Machine-learning estimates, not calculations

Formula  Symmetry  System  Method  Result
NiSi2  Fm-3m  aluminum hopping via vacancies, fluorite-type, on Si's site, paired with a vacancy of Si  surrogate r2SCAN  diffusion barrier 1.74 eV
Ge  Fd-3m  -1 state of P_i, diamond-cubic  ML-estimated r2SCAN  activation energy for migration 0.6 eV
BAs  -  Sr_B–V_B complex carrying total charge +2, zinc-blende  estimated HSE06  migration energy 3.74 eV
Al2O3  -  Co atom at an interstitial site [+1], θ-phase  estimated HSE06  kinetic barrier to long-range diffusion 0.26 eV
YF3  Pnma  Ga migration by the interstitial mechanism, orthorhombic, charge +1  ML-predicted r2SCAN  hopping barrier for long-range diffusion 1.05 eV
ZrSiO4  I41/amd  Cl substituting O and migrating via a O vacancy with charge +1, zircon-type  ML-HSE06  rate-limiting migration barrier 4.27 eV
TiO2  I41/amd  migration of interstitial Pd, anatase, charge 0  ML-predicted HSE06  migration barrier 0.76 eV
ZnO  P63mc  Sr hopping via vacancies, wurtzite, on Zn's site, paired with a vacancy of Zn, charge -2  estimated r2SCAN  migration barrier 1.48 eV
garnet Y3Al5O12  -  +4 state of diffusing Sn interstitials  estimated r2SCAN  activation energy for migration 1.67 eV
WSe2  -  Ge interstitial carrying total charge 0, bulk 2H  surrogate r2SCAN  rate-limiting migration barrier 0.93 eV
Cu  -  B_Cu + V_Cu complex, fcc  ML-predicted r2SCAN  migration energy 0.91 eV
Si2N2O  Cmc21  Ti migration by the interstitial mechanism, orthorhombic, charge +1  ML-estimated HSE06  hopping barrier for long-range diffusion 0.77 eV
SiGe  -  Co in interstitial configuration, q = 0, ordered zinc-blende  ML-estimated HSE06  migration barrier 0.39 eV
zinc-blende GaSb  -  Zr interstitial, q = +4  ML-r2SCAN  rate-limiting migration barrier 1.74 eV
4H-SiC  -  mobile interstitial Mo [+2]  ML-predicted r2SCAN  migration enthalpy 3.03 eV
SnO  P4/nmm  interstitial lutetium diffusion, tetragonal, charge +3  ML-r2SCAN  long-range migration barrier 1.06 eV